Learned estimates of DFT results for possibly hypothetical materials:

When LaSeF(10-10) grown on ZnTe(110), coincidence cell 2 is calculated with ML-r2SCAN+rVV10 (remark: this method failed a lab check), the work of separation is 0.3 J/m^2.

We ran ML-r2SCAN+rVV10 on MgSSe2Zr (P4/mmm) and found that its bulk modulus B_0 is 78 GPa.

We ran ML-r2SCAN+rVV10 on BL Cd2WS4 (remark: this method failed a lab check) and found that its work of separation is 0.35 J/m^2.

We ran ML-r2SCAN with HSE06 band edges on S on Sc's site in Sc2S3 (Cc) (remark: further charges may be stable) and found that its charge-state transition level (1-/0) referenced to the VBM is 1.0 eV.

We ran ML-r²SCAN on As2CaIr2 (P3221) and found that its predicted band-gap energy is 0.4 eV.

When the C5Sc5Zr (100) surface (C2/m) is calculated with ML-PBEsol, the work function is 3.8 eV.

When CaZnF4(001) grown on ZnSe(110) is calculated with ML-r2SCAN+rVV10 (remark: this method failed a lab check), the work of separation is 0.5 J/m^2.

We ran ML-r2SCAN and r2SCAN+rVV10 on AsBi2Ca6Sb (P21) and found that its ε_inf is 10.